ML-GGA-PBEsol predicts that Al6Bi2Ga3Rh10Sc9 [I4/mmm] has a bulk modulus B_0 of 101 GPa.

ML-r2SCAN+rVV10 with HSE06 band edges gives rhombohedral KDyS2(0001) grown on orthorhombic As2O5(100) (remark: 4f levels left out) a VBM of KDyS2 relative to As2O5 of 3.08 eV.

ML-r2SCAN+rVV10 gives C2/c Al2Ge2O7(110) on Pm-3m NiAl(110) (remark: this method failed a lab check) a work of separation W_sep of 1.26 J/m2.

ML-r2SCAN+U+rVV10 predicts that AgCl11Na3S7Ti7 [Cc] has a shear elastic modulus of 14.7 GPa.

ML-r2SCAN+rVV10 gives orthorhombic Zr3AlN(001) on a rhombohedral Al2O3(0001) substrate (remark: this method failed a lab check) a work of separation W_sep of 1.85 J/m2.

ML-r2SCAN+rVV10 with HSE06 band edges predicts that a Pt monovacancy in PdPt31S32 [Immm] (remark: further charges may be stable) has a (0/-) acceptor level above the valence band of 0.31 eV.

ML-GGA-PBEsol gives Au3In2K [C2/m] an electrical resistivity at 300 K of 36.3 μΩ·cm.

ML-r²SCAN predicts that amorphous Sb77Al21Ti2 oxide (remark: a learned potential made the glass) has a form. energy of -2.05 eV atom⁻¹.

ML-r2SCAN+rVV10 with HSE06 band edges predicts that a Cl monovacancy in Cl6Li2Ti [R-3] (at the allowed chemical potentials that minimize its formation energy) (remark: further charges may be stable) has a ΔH_f (E_F = E_VBM + E_g/2) of 0.04 eV.

ML-r2SCAN+D4 gives the (101) surface of BaGe7Br7F9 [Pnma] an E_vac − E_VBM of 6.57 eV.

ML-r²SCAN predicts that Bi2Ni2ScY [P21] (temperature: 300) has an average LTC at 300 K excluding isotope scattering, from r2SCAN Boltzmann transport calculations of 5.4 W/(m·K).

ML-r2SCAN+rVV10 with HSE06 band edges gives a N substitutional on S in S3SeZr2 [C2/m] (at the allowed chemical potentials that minimize its formation energy) (remark: further charges may be stable) a ΔH_f (E_F = E_VBM + E_g/2) of 1.11 eV.

ML-r2SCAN+rVV10 gives amorphous bismuth aluminum oxide (Al/(Bi+Al) = 0.33) (remark: a learned potential made the glass) a density ρ of 7.21 g/cc.

ML-r2SCAN+rVV10 predicts that amorphous Si-Al-B-O-N (cation ratio Si:Al:B = 58:22:20, N/(N+O) = 0.05) (remark: a learned potential made the glass) has a density ρ of 2.28 g/cc.

ML-r2SCAN+U predicts that MgEuF5 [P-1] (at 300 K) has a phonon thermal conductivity of the isotopically pure crystal of 2.48 W/(m·K).

an ML model of a dielectric-dependent hybrid + spin-orbit coupling predicts that the LaGa0.25Sc0.75O3/AgTaO3 heterojunction, (001) orientation, at the in-plane lattice constant of SrTiO3 (remark: this method failed a lab check) has a CBM of AgTaO3 relative to LaGa0.25Sc0.75O3 of -2.64 eV.

ML-r2SCAN, without spin-orbit coupling, over all directions predicts that Al2CdGeP4 [I-42m] has an average electron effective mass of 0.45 mₑ.

ML-r2SCAN with HSE06 band edges predicts that interstitial Li in SnSi3As2 [P1] (in the growth that favours it most) (remark: further charges may be stable) has a ΔH_f (E_F = E_VBM + E_g/2) of 0.45 eV.

ML-r²SCAN predicts that CoLi2Si [Pmn21] has a shear elastic modulus of 44.8 GPa.

ML-GGA-PBEsol gives IrKMoO6Sr [F-43m] (remark: without LO-TO splitting) a top zone-centre optical mode of 788 cm-1.

ML-r²SCAN gives the (410) face of AgSr [Pnma] a surface energy γ of 0.56 J/m2.

ML-r2SCAN and HSE06 predicts that CuEr2O14S2Te2 [P-1] has an electronic contribution to the dielectric constant of 3.26.

ML-r2SCAN+rVV10 predicts that the (01-15) face of copper antimony ditelluride [R3m] has an E_vac − E_VBM of 4.64 eV.

ML-r²SCAN gives FeTaTi [Fddd] an E_f of -0.05 eV atom⁻¹.

ML-r2SCAN with HSE06 band edges gives a TiZn3/ZnO(000-1) Schottky junction (remark: this method failed a lab check) an n-type SBH of 0.25 eV.

ML-r2SCAN+rVV10 with HSE06 band edges predicts that Al vacancy in Bi2AlTe3 [P-3m1] (in the growth that favours it most) (remark: further charges may be stable) has a ΔH_f (E_F = E_VBM + E_g/2) of 0.26 eV.

ML-r2SCAN+rVV10 with HSE06 band edges gives ML h-BN contacted by NbS2 (remark: this method failed a lab check) an n-type SBH of 3.93 eV.

ML-r²SCAN gives the (101) face of Ni2Sc [I4/mcm] a work function φ of 3.70 eV.

ML-r2SCAN+rVV10 gives orthorhombic Mg2SiO4(101) on a cubic ZrO2(111) substrate (remark: this method failed a lab check) a work of separation W_sep of 1.40 J/m2.

ML-r²SCAN gives B16MoPt15 [Cm] an E_f of -0.16 eV atom⁻¹.

ML-r²SCAN gives C20H10N4O2 [P-1] an electronic contribution to the dielectric constant from r2SCAN of 3.76.

ML-r²SCAN predicts that amorphous Al–Si (33 at.% Al and 67 at.% Si) (remark: a learned potential made the glass; the modulus is about 15% above a fully relaxed glass's) has an E of 97 GPa.